Estimates, from a fitted model

Table. ML-estimated band gap [eV].
Pm-3m BaTi0.44Hf0.56O3, 3.42
YBi2I0.9Br0.1O4, 2.11
EuH9C10N8, 2.83
As1.92Bi0.08S3, 2.27
RbB3P2S9.6Se0.4, 3.16
Cu3GeS3.2O0.8, 1.54
SeAg, 0.82
SrPdN2, 0.70
KSb(SeI4)2, 1.53
trigonal EuCd2Si0.01Sb1.99 (P-3m1, No. 164), 0.50
TeO6N2F4, 3.99
cubic SrF0.2Cl1.8 (Fm-3m, No. 225), 7.56
YBS3, 2.90
CsVO2, 1.46
caesium silver antimony iodide (Cs2AgSbI6), 1.76
Tl3.8Cs0.2PbI6, 2.33